Machine-learning estimates:

Q: What does ML-HSE06 with spin–orbit coupling give for a Hg0.5Zn0.125Mg0.375S0.375Se0.5Te0.125/In0.3125Al0.0625Ga0.625As0.8125P0.1875 heterostructure grown on GaSb(110) (remark: this method failed a lab check)?
A: The Ev(Hg0.5Zn0.125Mg0.375S0.375Se0.5Te0.125) - Ev(In0.3125Al0.0625Ga0.625As0.8125P0.1875) is -0.77 eV.

Task: estimate the ML-HSE06 with spin–orbit coupling result for an InAlP (In fraction 0.9375)/Al0.125Ga0.875As0.375Sb0.625 heterostructure grown on In0.5625Al0.4375As(110) (remark: this method failed a lab check).
Answer: Ev(In0.9375Al0.0625P) - Ev(Al0.125Ga0.875As0.375Sb0.625) -0.90 eV

Q: What does ML-HSE06 with spin–orbit coupling give for an In0.3125Ga0.6875As0.75P0.25/In0.25Al0.75As0.1875Sb0.8125 heterostructure grown on In0.0625Al0.9375As(110) (remark: this method failed a lab check)?
A: The Ev(In0.3125Ga0.6875As0.75P0.25) - Ev(In0.25Al0.75As0.1875Sb0.8125) is -0.79 eV.

Q: What does ML-HSE06 with spin–orbit coupling give for an In0.5625Ga0.4375As0.875P0.125/AlSb heterostructure grown on InP(001) (remark: this method failed a lab check)?
A: The Ev(In0.5625Ga0.4375As0.875P0.125) - Ev(AlSb) is -0.47 eV.

Task: estimate the ML-HSE06 with spin–orbit coupling result for a MgTe/CdSeTe (Te fraction 0.625) heterostructure grown on Cd0.1875Mg0.8125Te(001) (remark: this method failed a lab check).
Answer: Ev(MgTe) - Ev(CdSe0.375Te0.625) -0.52 eV

Q: What does ML-HSE06 with spin–orbit coupling give for a Zn0.5Cd0.5S0.8125Te0.1875/InAlP (In fraction 0.625) heterostructure grown on In0.375Al0.625As(001) (remark: this method failed a lab check)?
A: The Ev(Zn0.5Cd0.5S0.8125Te0.1875) - Ev(In0.625Al0.375P) is -0.24 eV.

Task: estimate the ML-HSE06 with spin–orbit coupling result for Si0.09375Ge0.90625/MgS0.6875Se0.3125 on GaAs(001) (remark: this method failed a lab check).
Answer: Ev(Si0.09375Ge0.90625) - Ev(MgS0.6875Se0.3125) 2.46 eV

Task: estimate the ML-HSE06 with spin–orbit coupling result for Al0.4375Ga0.5625N/In0.0625Al0.9375N on GaN(0001) (remark: this method failed a lab check).
Answer: Ev(Al0.4375Ga0.5625N) - Ev(In0.0625Al0.9375N) 0.24 eV

Q: What does ML-HSE06 with spin–orbit coupling give for a ZnCdSe (Zn fraction 0.5)/In0.25Al0.5625Ga0.1875As0.4375Sb0.5625 heterostructure grown on Zn0.25Cd0.3125Mg0.4375S0.75Se0.25(001) (remark: this method failed a lab check)?
A: The Ev(Zn0.5Cd0.5Se) - Ev(In0.25Al0.5625Ga0.1875As0.4375Sb0.5625) is -1.32 eV.

Q: What does ML-HSE06 with spin–orbit coupling give for an AlGaSb (Al fraction 0.6875)/InAlAs (In fraction 0.5625) heterostructure grown on InP(001) (remark: this method failed a lab check)?
A: The Ev(Al0.6875Ga0.3125Sb) - Ev(In0.5625Al0.4375As) is 0.84 eV.

Q: What does ML-HSE06 with spin–orbit coupling give for a GaAs/InAlAs (In fraction 0.6875) heterostructure grown on GaAs(001) (remark: this method failed a lab check)?
A: The Ev(GaAs) - Ev(In0.6875Al0.3125As) is -0.08 eV.

Task: estimate the ML-HSE06 with spin–orbit coupling result for an Al0.6875Ga0.3125As0.5Sb0.5/AlAs heterostructure grown on GaAs(001) (remark: this method failed a lab check).
Answer: Ev(Al0.6875Ga0.3125As0.5Sb0.5) - Ev(AlAs) 0.96 eV

Q: What does ML-HSE06 with spin–orbit coupling give for In0.125Al0.875P/In0.4375Ga0.5625P on GaAs0.9375Sb0.0625(001) (remark: this method failed a lab check)?
A: The Ev(In0.125Al0.875P) - Ev(In0.4375Ga0.5625P) is -0.37 eV.

Q: What does ML-HSE06 with spin–orbit coupling give for an AlGaN (Al fraction 0.5625)/ZnO heterostructure grown on GaN(0001) (remark: this method failed a lab check)?
A: The Ev(Al0.5625Ga0.4375N) - Ev(ZnO) is -0.43 eV.

Q: What does ML-HSE06 with spin–orbit coupling give for an In0.1875Al0.8125As0.375P0.625/AlAsSb (Sb fraction 0.1875) heterostructure grown on InAs0.0625P0.9375(110) (remark: this method failed a lab check)?
A: The Ev(In0.1875Al0.8125As0.375P0.625) - Ev(AlAs0.8125Sb0.1875) is -0.30 eV.

Task: estimate the ML-HSE06 with spin–orbit coupling result for Si0.5625Ge0.4375/Si0.125Ge0.875 on GaAs(001) (remark: this method failed a lab check).
Answer: Ev(Si0.5625Ge0.4375) - Ev(Si0.125Ge0.875) -0.28 eV

Q: What does ML-HSE06 with spin–orbit coupling give for an In0.1875Al0.5Ga0.3125P/SiGe (Ge fraction 0.3125) heterostructure grown on Si0.5Ge0.5(110) (remark: this method failed a lab check)?
A: The Ev(In0.1875Al0.5Ga0.3125P) - Ev(Si0.6875Ge0.3125) is -0.74 eV.

Task: estimate the ML-HSE06 with spin–orbit coupling result for an In0.1875Al0.0625Ga0.75As/In0.6875Al0.1875Ga0.125As heterostructure grown on InAs0.6875P0.3125(001) (remark: this method failed a lab check).
Answer: Ev(In0.1875Al0.0625Ga0.75As) - Ev(In0.6875Al0.1875Ga0.125As) 0.25 eV

Q: What does ML-HSE06 with spin–orbit coupling give for a GaAsP (P fraction 0.75)/InAlP (In fraction 0.5) heterostructure grown on GaAs(001) (remark: this method failed a lab check)?
A: The Ev(GaAs0.25P0.75) - Ev(In0.5Al0.5P) is 0.56 eV.

Task: estimate the ML-HSE06 with spin–orbit coupling result for In0.0625Al0.625Ga0.3125N/In0.125Ga0.875N on ZnO(0001) (remark: this method failed a lab check).
Answer: Ev(In0.0625Al0.625Ga0.3125N) - Ev(In0.125Ga0.875N) -0.40 eV

Q: What does ML-HSE06 with spin–orbit coupling give for a ZnSe/InGaP (In fraction 0.6875) heterostructure grown on InP(110) (remark: this method failed a lab check)?
A: The Ev(ZnSe) - Ev(In0.6875Ga0.3125P) is -0.42 eV.

Q: What does ML-HSE06 with spin–orbit coupling give for an InGaAs (In fraction 0.1875)/GaSb heterostructure grown on Zn0.6875Mg0.3125Se(001) (remark: this method failed a lab check)?
A: The Ev(In0.1875Ga0.8125As) - Ev(GaSb) is -1.00 eV.

Q: What does ML-HSE06 with spin–orbit coupling give for In0.375Al0.625P/Al0.9375Ga0.0625As0.9375Sb0.0625 on Al0.5625Ga0.4375P(001) (remark: this method failed a lab check)?
A: The Ev(In0.375Al0.625P) - Ev(Al0.9375Ga0.0625As0.9375Sb0.0625) is -0.54 eV.

Task: estimate the ML-HSE06 with spin–orbit coupling result for a SiGe (Ge fraction 0.96875)/ZnSTe (Te fraction 0.4375) heterostructure grown on GaAs0.5625P0.4375(001) (remark: this method failed a lab check).
Answer: Ev(Si0.03125Ge0.96875) - Ev(ZnS0.5625Te0.4375) 1.08 eV